Machine-learning estimates, not calculations

* P4/mmm FeNi(001) on Cmcm Fe3Al2Si4(010): surrogate r2SCAN+rVV10 work of separation 3.6 J/m²
* I4/mcm CuAl2(110) on Fm-3m PbS(110): surrogate r2SCAN+rVV10 (remark: this method failed a lab check: work of separation) work of separation 1.05 J/m²
* Fm-3m Cs2PtCl6(111)/P-3m1 CaZn2P2(0001) stack: surrogate r2SCAN+rVV10 work of separation 0.39 J/m²
* Fm-3m BaSe(100)/P-31m Li2ZrF6(10-10) stack: surrogate r2SCAN+rVV10 work of separation 0.61 J/m²